Compound; Space group; System; Theory; Remark; Result
bilayer InGaTe3; -; -; ML-r2SCAN+rVV10; this method failed a lab check; ideal work of separation 0.250 J/m²
melt-quenched amorphous Ca₀.₅₆Al₀.₄₄OxNy (N/(N+O) = 0.43); -; -; ML-r2SCAN+rVV10; a learned potential made the glass; dens. 2.96 g/cm3
monoclinic Sr₂Pd₆GaGe; C2/m; -; ML-r2SCAN; -; predicted electronic band gap 0.00 eV
Zn4SeTe3; Pmn21; -; ML-HSEsol; -; total (electronic + ionic) dielectric constant 9.6
melt-quenched amorphous As₃₅Nb₄₄Se₂₁; -; -; ML-r2SCAN with HSE06's shift; "a learned potential made the glass; this method failed a lab check"; predicted Tauc-plot optical bandgap 2.14 eV
In₀.₁₈₇₅Al₀.₀₆₂₅Ga₀.₇₅As/In₀.₃₁₂₅Al₀.₆₈₇₅As₀.₁₂₅P₀.₈₇₅ interface, coherently strained to (110)-oriented GaAs; -; -; ML-HSE06+SOC; this method failed a lab check; CBO (In₀.₃₁₂₅Al₀.₆₈₇₅As₀.₁₂₅P₀.₈₇₅ relative to In₀.₁₈₇₅Al₀.₀₆₂₅Ga₀.₇₅As) 0.17 eV
hexagonal Re; P6₃/mmc; dilute solid solution of yttrium; ML-r2SCAN; -; solution energy E_sol (elemental solute reference) 2.71 eV
hexagonal ZnNi₃; P6₃/mmc; -; ML-r2SCAN; without LO-TO splitting; maximum zone-center phonon frequency (no LO-TO splitting) 284 1/cm
amorphous Al93Zr7 oxynitride with 65% N; -; -; ML-r2SCAN; a learned potential made the glass; static k value 11.0
BiInTe3; R3m; Bi and In on each other's sites, charge: 0; ML-r2SCAN+rVV10; -; formation energy of a pair of neighbouring anti-site defects 0.04 eV
Hf4Ni4GaGe2Sb; I-42m; -; ML-HSE06; -; heat of formation -0.77 eV per atom
spinel ZnSc₂O₄; -; N_O center; an ML model of the study of a defect (r2SCAN, against HSE06's band edges); further charges may be stable; ΔHf of the defect at EF = E_VBM + Eg/2 in its most favorable growth limit 2.84 eV
monoclinic C₃H₃O₃F₄; C2/c; -; ML-r2SCAN+rVV10; -; CBM effective mass 6.0 mₑ
trigonal Mg₆ZnC₃; P3m1; -; ML-r2SCAN; -; plasma frequency 4.35 eV
orthorhombic ZrTaSi₄; F222; -; ML-r2SCAN; -; plasma frequency 4.51 eV
hexagonal MoC(11-20) covered by orthorhombic SrH₂(100), lattice match 4; -; -; ML-r2SCAN+rVV10; this method failed a lab check; work of separation W_sep 2.24 J/m²
tetragonal ordered Ca₀.₈Sr₀.₂O; I4/m; -; ML-HSE06; -; predicted electronic band gap 5.21 eV
cubic CsPbCl₃(100) covered by tetragonal MnF₂(110); -; -; ML-r2SCAN+rVV10; this method failed a lab check; work of separation W_sep 0.59 J/m²
(110) orthorhombic SnNbF₆ surface; Immm; -; ML-r2SCAN; -; IP 4.90 eV
a-Ag₁₇Sb₂₀Ta₆₃; -; -; ML-r2SCAN with HSE06's shift; "a learned potential made the glass; this method failed a lab check"; predicted Tauc-plot optical bandgap 2.35 eV
cubic CrFe₃; Pm-3n; neutral Va_Fe center, iron chemical potential at its upper limit; ML-r2SCAN; -; formation enthalpy 2.18 eV
cubic Tl₂NaAlF₆; Fm-3m; temp. 300 K; ML-r2SCAN; -; lattice thermal conductivity without isotope scattering 1.09 W/m-K
orthorhombic CaAlSi; Cmcm; -; ML-r2SCAN; -; intrinsic resistivity at 300 K 24.1 micro-ohm cm
Sr2CoNbO6; Fm-3m; (311) surface; ML-r2SCAN; -; IP 4.57 eV